Estimated by a model fitted to DFT

According to ML-predicted r2SCAN+rVV10, full-Heusler Co2FeSi (110) deposited on orthorhombic SrN6 (113) (remark: this method failed a lab check: work of separation) has an interface separation energy of 0.7 J m-2.

At the ML-predicted r2SCAN+rVV10 level, orthorhombic SrSn (010) deposited on cubic vanadium dihydride (111) shows an interface separation energy of 0.9 J m-2.

At the ML-predicted r2SCAN+rVV10 level, cerium (001) on an yttrium orthovanadate (100) substrate (remark: this method failed a lab check: a work of adhesion's change between two substrates) shows a work of interfacial separation per unit area of 1.8 J m-2.

According to ML-predicted r2SCAN+rVV10, orthorhombic BaPdS2 (110) deposited on α-Li2O (111) has an interface separation energy of 0.5 J m-2.

According to ML-predicted r2SCAN+rVV10, hexagonal Ti2InN (0001) deposited on orthorhombic BaAg2 (011) has an interface separation energy of 2.1 J m-2.

At the ML-predicted r2SCAN+rVV10 level, I41/a CaWO4(001) on P-3m1 SrMg2As2(0001) shows an interface separation energy of 0.7 J m-2.

At the ML-predicted r2SCAN+rVV10 level, hexagonal Ti2InN (0001) deposited on hexagonal Hf5Si3 (0001) shows an interface separation energy of 4.6 J m-2.

At the ML-predicted r2SCAN+rVV10 level, orthorhombic iron monoboride (001) deposited on cubic iron (111) shows an interface separation energy of 3.8 J m-2.

According to ML-predicted r2SCAN+rVV10, Fm-3m Au(110) on P21/c MoO2(100) has an interface separation energy of 1.2 J m-2.

At the ML-predicted r2SCAN+rVV10 level, thallium (0001) on a titanium monoboride (210) substrate (remark: this method has passed no lab check, and failed one on pairs that react) shows a work of interfacial separation per unit area of 1.7 J m-2.

According to ML-predicted r2SCAN+rVV10, orthorhombic FeAl3Si2 (110) deposited on tetragonal PdHg (110) has an interface separation energy of 2.2 J m-2.

At the ML-predicted r2SCAN+rVV10 level, MgCu2-type HfMo2 (110) deposited on cubic NbRuSb (110) (remark: this method failed a lab check: work of separation) shows an interface separation energy of 3.9 J m-2.

At the ML-predicted r2SCAN+rVV10 level, tetragonal TaMoN (001) deposited on bct indium (101) shows an interface separation energy of 1.3 J m-2.

According to ML-predicted r2SCAN+rVV10, Pm-3m MgAu(100) on Pm-3m Ca3BiN(100) (remark: this method failed a lab check: work of separation) has an interface separation energy of 1.3 J m-2.

According to ML-predicted r2SCAN+rVV10, monoclinic Pt3Si (11-1) deposited on hexagonal Ta4AlC3 (0001) has an interface separation energy of 5.2 J m-2.

At the ML-predicted r2SCAN+rVV10 level, tetragonal iron platinum (001) deposited on rhombohedral La4Ti3O12 (01-12) (remark: this method failed a lab check: work of separation) shows an interface separation energy of 1.4 J m-2.

At the ML-predicted r2SCAN+rVV10 level, orthorhombic Cu3Sn (100) deposited on tetragonal CoPt (101) shows an interface separation energy of 3.4 J m-2.

At the ML-predicted r2SCAN+rVV10 level, orthorhombic yttrium monosilicide (010) deposited on cubic carbon (111) (remark: this method failed a lab check: work of separation) shows an interface separation energy of 3.6 J m-2.

According to ML-predicted r2SCAN+rVV10, tetragonal dizirconium silicide (211) deposited on tetragonal Zr2Ni (211) has an interface separation energy of 3.7 J m-2.

At the ML-predicted r2SCAN+rVV10 level, body-centered cubic sodium (100) deposited on tetragonal InGaAs2 (112) [zincblende (110)] (remark: this method failed a lab check: work of separation) shows an interface separation energy of 1 J m-2.

At the ML-predicted r2SCAN+rVV10 level, tetragonal TaRu (101) deposited on hexagonal yttrium disilicide (10-10) shows an interface separation energy of 3.3 J m-2.

According to ML-predicted r2SCAN+rVV10, P4/mmm Ba2Nb5O9(001) on Pm-3m TmMg(100) has an interface separation energy of 2.4 J m-2.

At the ML-predicted r2SCAN+rVV10 level, F-43m BAs(100) on P42/mnm RuIn3(001) shows an interface separation energy of 1.8 J m-2.

At the ML-predicted r2SCAN+rVV10 level, face-centered cubic lead (100) deposited on orthorhombic dimolybdenum carbide (101) shows an interface separation energy of 2.3 J m-2.